Estimated by a model fitted to DFT

Ba on Hf's site next to a vacancy of O in hafnon, HfSiO4 was studied in estimated HSE06, where its binding energy (positive if they attract) (Ba_Hf(0) + v_O(+2) → Ba_Hf–v_O(+2)) equals 1.82 eV.
A Zn_Al substitution beside a Cd atom occupying an Al site in α-Al2O3 was studied in ML-predicted HSE06, where its binding energy when E_F lies at the conduction band's bottom equals -0.45 eV.
Within surrogate r2SCAN, substitutional F on the Se sublattice diffusing with a Se vacancy in the +1 charge state in zinc-blende ZnSe is found to have a migration barrier of 2.08 eV.
Ba at a Mg site paired with S at an O site in MgO (space group Fm-3m) was studied in ML-HSE06, where its fixed-charge binding energy for Ba_Mg(+2) + S_O(+2) → Ba_Mg–S_O(+4) equals 1.11 eV.
Within ML-HSE06, Zr on Be's site next to interstitial Cu in wurtzite BeO (space group P63mc) is found to have a binding energy (positive if they attract) (Fermi level at mid-gap) of -1.02 eV.
Within surrogate HSE06, Ge on Si's site next to P on Si's site in β-Si3N4 (remark: shallow levels aren't counted) is found to have a (+1/-1) level measured from the valence band maximum of 3.9 eV.
Within ML-HSE06, a complex of a lanthanum atom occupying a gallium site and silicon substituting for gallium in β-Ga2O3 (space group C2/m) is found to have a binding energy (positive if they attract) (between neutral defects) of 0.16 eV.
I migration by the interstitial mechanism in In2O3 (space group Ia-3) (bixbyite, charge -1) was studied in surrogate HSE06, where its migration enthalpy equals 1.69 eV.
Al on La's site next to As on O's site in hexagonal La2O3 was studied in ML-estimated HSE06 (remark: shallow levels aren't counted), where its 0/-1 thermodynamic level (from VBM) equals 2.74 eV.
Within ML-predicted HSE06, P at a site normally held by O with a single Zn vacancy as its nearest neighbour in wurtzite ZnO (space group P63mc) is found to have a binding energy evaluated at the valence band's top of 6.65 eV.
Within estimated HSE06, substitutional B on the Hf sublattice paired with a Li_i interstitial in monoclinic HfO2 (remark: shallow levels aren't counted) is found to have a thermodynamic charge transition level (+1/0) from the valence band of 0.78 eV.
An interstitial Ni atom directly beside one As atom in place of a host C atom in C (space group Fd-3m) was studied in surrogate HSE06, where its stabilization energy of the pair in As_C(+1) + Ni_i(-1) → As_C–Ni_i(0) equals 2.19 eV.
Within surrogate HSE06, substitutional P on the Sn site directly beside one Zr atom in place of a host Sn atom in rutile SnO2 is found to have a binding energy (positive if they attract) (P_Sn(+1) + Zr_Sn(+1) → P_Sn–Zr_Sn(+2)) of 0.29 eV.
As_C + V_C complex with charge -1 in SiC (4H) was studied in surrogate r2SCAN, where its migration barrier equals 3.96 eV.
Ge on B's site next to Nb on B's site in c-BN was studied in surrogate HSE06 (remark: shallow levels aren't counted), where its E_C − ε(+1/0) equals 1.32 eV.
The first-neighbour pair formed by the Pt-on-Ge substitution and a single N interstitial in germanium was studied in ML-predicted HSE06, where its Fermi-level-dependent binding energy at mid-gap equals 1.25 eV.
Within ML-HSE06, N at an interstitial site paired with Nb on the Y sublattice at nearest-neighbour distance in bixbyite Y2O3 is found to have a pair binding energy (Nb_Y(+2) + N_i(-1) → Nb_Y–N_i(+1)) of 1.53 eV.
B_int in the +1 charge state in GeO2 (α-quartz) was studied in surrogate r2SCAN, where its migration energy equals 1.81 eV.
The nearest-neighbour configuration of the As-on-S substitution and the Zn monovacancy in cubic ZnS was studied in ML-HSE06, where its association energy for As_S(-1) + v_Zn(-2) → As_S–v_Zn(-3) equals -1.07 eV.
Within ML-predicted HSE06, Sr on Zr's site next to Ta on Hf's site in HfZrO4 (space group Pc) (an ordered alloy) is found to have a defect-pair binding energy for Sr_Zr(-2) + Ta_Hf(-1) → Sr_Zr–Ta_Hf(-3) of -0.04 eV.
Within ML-predicted HSE06, interstitial C with charge -2 in GaP (zinc-blende) is found to have a migration barrier of 1.22 eV.
Be substituting for Si as a nearest neighbour of Sc occupying one Si site in quartz (SiO2) (space group P3221) was studied in ML-HSE06, where its complex binding energy for total charge +1 equals 2.07 eV.
The C_Ga-F_N complex in α-GaN was studied in ML-predicted HSE06, where its complex binding energy, C_Ga(+1) + F_N(+2) → C_Ga–F_N(+3) equals 0.68 eV.
Within ML-estimated HSE06, As on Al's site next to Nb on Al's site in wurtzite AlN (remark: shallow levels aren't counted) is found to have a -1/-2 charge-state transition energy above the VBM of 4.88 eV.
Within surrogate HSE06, the first-neighbour pair formed by an extra Ni atom between lattice sites and a single Ga atom replacing Zr in monoclinic ZrO2 (space group P21/c) (remark: shallow levels aren't counted) is found to have a thermodynamic +2/+1 level above the valence band of 1.26 eV.
Within ML-r2SCAN, the interstitial Sr atom carrying total charge +2 in zinc-blende CdTe is found to have a migration energy of 1.1 eV.
Cu at an interstitial site adjacent to Pd at a site normally held by Si in diamond cubic Si was studied in ML-estimated HSE06, where its association energy for Pd_Si(-1) + Cu_i(+1) → Pd_Si–Cu_i(0) equals 0.87 eV.
Within ML-estimated r2SCAN, interstitially diffusing Cr in charge state +3 in LaAlO3 (rhombohedral) is found to have a rate-limiting migration barrier of 2.1 eV.
Diffusing Te interstitials in the 0 charge state in YF3 (space group Pnma) (orthorhombic) was studied in surrogate r2SCAN, where its migration barrier equals 0.64 eV.
Li on Si's site next to interstitial Cl in sinoite (Si2N2O) was studied in ML-estimated HSE06 (remark: shallow levels aren't counted), where its energy of the -1/-2 transition above the valence band top equals 2.56 eV.
Ge on the In site paired with a Na atom occupying an In site in crystalline InGaZnO4, with Ga and Zn ordered in rows was studied in surrogate HSE06, where its binding energy in the neutral charge state equals 3.07 eV.
Sr on the Zn sublattice adjacent to C at an interstitial site in zinc-blende ZnTe was studied in surrogate HSE06 (remark: shallow levels aren't counted), where its location of ε(+2/+1) above the valence band edge equals 0.31 eV.